All results below come from a machine-learned surrogate that estimates what the named method would give; none is a calculation or measurement. Some random noise has been added.

In ML-estimated HSE06, the neutral-pair binding energy (positive when the pair is more stable than its separate neutral parts) associated with S at an interstitial site with Bi on a host lattice site as its nearest neighbour in germanium is 0.8 eV.
Evaluating the interface segregation energy (referenced to the dopant inside the semiconductor, negative if the best interface site attracts it) for the W_i defect at the Si(001) face beneath a layer of amorphous Al0.6Ti0.4O1.7 (remark: an idealized interface; a learned potential made the glass) with ML-estimated r2SCAN gives -0.4 eV.
The ML-estimated HSE06 result for the pair binding energy (neutral charge states, negative if unbound) of a single Mn atom replacing Si immediately neighbouring vanadium on the Si sublattice in SiGe, ordered as zinc blende (the real alloy is random) is about 1.3 eV.
Checked the ML-estimated HSE06 pair dissociation energy (energy needed to split the neutral pair into isolated neutral defects) for a pair of adjacent defects in CdTe comprising the O_Te substitutional defect and the Co interstitial and got about 0.97 eV.
The ML-estimated HSE06 result for the neutral binding energy (referenced to the two isolated neutral defects, positive if pairing is favoured) of Ge containing interstitial Mo and the Pt_Ge substitutional defect as nearest neighbours is about 1.6 eV.
Going by ML-estimated r2SCAN, the relaxed adhesion energy (work per area to split the interface, minimized over which surface keeps the impurity) for the TiN(001)/rock salt-type MgO(110) boundary decorated with C at an areal density of 8.0 nm^-2 (remark: not checked against measurements) should be 1.05 J/m2.
With exchange and correlation described by ML-estimated HSE06, the attachment energy (one extra neutral interstitial joining a neutral cluster, positive if bound) for a monovacancy with three S substituted in its first shell in Si after capturing interstitial vanadium is about 1.5 eV.
Result for one Na atom in place of a host Zn atom as a nearest neighbour of an empty Zn lattice site in ZnS, ML-estimated HSE06 level, pair binding energy (energy of the isolated neutral defects minus that of the neutral pair): 1.00 eV.
